Predictions of a model fitted to DFT for materials that may not exist (not simulated directly).

Within ML-r2SCAN, from the Fermi surface, CuNi₈Y₃ in R3m, no. 160 is found to have a mean intraband plasma frequency of 2.56 eV.
Within ML-r2SCAN, Cu₃Zn₂V₂TiZr₂ in C2/m, no. 12 is found to have a plasma frequency ω_p of 2.05 eV.
Cu₂VZr₇S₁₆ in Pmn2₁, no. 31 was studied in ML-r2SCAN, where its plasma frequency ω_p equals 0.73 eV.
Within ML-r2SCAN, Bi₉Cu₃Ra₄Ba₈O₃₆ in I4̄m2, no. 119 is found to have a plasma frequency ω_p of 1.66 eV.
Within ML-r2SCAN, from the Fermi surface, BaRhGa4 in Pmma is found to have a mean intraband plasma frequency of 3.78 eV.
Within ML-r2SCAN, Ti5Fe5Pt2 in C2/m is found to have a plasma frequency ω_p of 3.01 eV.
Within ML-r2SCAN, Al₂Y₄C in I4/mmm, no. 139 is found to have a plasma frequency ω_p of 1.45 eV.
BiNi2NbO8 in Cmmm was studied in ML-r2SCAN, where its plasma frequency ω_p equals 1.33 eV.